Values estimated by a neural network for known or invented materials (not first-principles results):

With ML-r2SCAN, we obtain for Ti4MoCr3 (P4/mmm, #123) a shear modulus μ of 36.8 GPa.
Calculations on the SnTe(111) (Fm-3m)/Si(110) (Fd-3m) interface, fit 3 with ML-r2SCAN+rVV10 with HSE06 band edges yield an Ev(SnTe) - Ev(Si) of 0.60 eV.
Calculations on the iron–silicon anti-site defect pair in ScFeSi (Pnma, #62) (charge: 0) with ML-r2SCAN yield a formation energy of a close antisite pair of 2.16 eV.
With ML-r2SCAN+rVV10, we obtain for the neutral S vacancy in La3Al2S7 (P3, #143) (S-rich) a defect formation enthalpy ΔHf of 3.67 eV.
Calculations on ZrRhSi2 (Pnma, #62) with ML-HSE06 yield an estimated band gap Eg of 0.00 eV.
Calculations on a film of Ta2C(0001) (P-3m1) on GaAs(111)A (F-43m), fit 2 with ML-r2SCAN+rVV10 (remark: this method failed a lab check) yield an ideal work of separation (W_sep) of 3.14 J/m².
Calculations on Cs2LiGdF6 (Fm-3m, #225) with ML-r2SCAN+rVV10 yield an estimated band gap Eg of 6.16 eV.
With ML-r2SCAN+rVV10, we obtain for Sn36Ge48Si16 glass (remark: a learned potential made the glass) a formation energy of 0.20 eV/atom.
Calculations on C6Zn12CoN8O8 (P-1, #2) with ML-r2SCAN+rVV10 yield an enthalpy of formation of -0.64 eV/atom.
Calculations on PbHg2F6 (Immm, #71) with ML-r2SCAN yield a mh* of 2.69 mₑ.
With ML-r2SCAN+rVV10 with HSE06 band edges, we obtain for Zr(0001) on ZrO2(001) (baddeleyite structure) an n-type barrier height of 0.85 eV.
With ML-r2SCAN+rVV10, we obtain for amorphous Sb75Be25 oxynitride with 78% N (remark: a learned potential made the glass) a Young's modulus (Y) of 66 GPa.